Estimated by a model fitted to DFT

{"formula": "hexagonal LaCu2(10-11) with a tetragonal Nb3B2(111) overlayer", "xc": "estimated r2SCAN+rVV10", "work of separation [J/m²]": 3.09}
{"formula": "cubic VIr3(100) with a hexagonal AlB2(10-12) overlayer", "xc": "estimated r2SCAN+rVV10", "work of separation [J/m²]": 4.85}
{"formula": "Re(0001)/B-terminated Ta2B(001) stack", "xc": "estimated r2SCAN+rVV10", "remark": "this method has passed no lab check, and failed one on pairs that react", "work of separation [J/m²]": 5.56}
{"formula": "cubic K2SnCl6(111) with a cubic TiN(100) overlayer", "xc": "estimated r2SCAN+rVV10", "remark": "this method failed a lab check: work of separation", "work of separation [J/m²]": 0.65}
{"formula": "K(110) on Nb2C(01−11) (anti-CdI2 structure)", "xc": "estimated r2SCAN+rVV10", "remark": "this method has passed no lab check, and failed one on pairs that react", "work of separation [J/m²]": 0.9}
{"formula": "orthorhombic BaI2(001) with an orthorhombic Bi2MoO6(100) overlayer", "xc": "estimated r2SCAN+rVV10", "work of separation [J/m²]": 0.7}
{"formula": "R-3m Sr2NBr(10-14) on Fm-3m Li2O(111)", "xc": "estimated r2SCAN+rVV10", "work of separation [J/m²]": 0.44}
{"formula": "cubic Co2MnSn(111) with a tetragonal WB(001) overlayer", "xc": "estimated r2SCAN+rVV10", "work of separation [J/m²]": 4.68}
{"formula": "cubic HoMg(100) with a tetragonal Pt2Si(100) overlayer", "xc": "estimated r2SCAN+rVV10", "work of separation [J/m²]": 3.75}
{"formula": "rhombohedral Ga2O3(01-12) with a cubic YbHg(110) overlayer", "xc": "estimated r2SCAN+rVV10", "remark": "this method failed a lab check: work of separation", "work of separation [J/m²]": 2.1}
{"formula": "Al(001)/Ta-terminated tungsten carbide-type TaN(0001) stack", "xc": "estimated r2SCAN+rVV10", "remark": "this method has passed no lab check, and failed one on pairs that react", "work of separation [J/m²]": 4.51}
{"formula": "cubic TbAs(100) with an orthorhombic Pt2Ge3(100) overlayer", "xc": "estimated r2SCAN+rVV10", "work of separation [J/m²]": 1.73}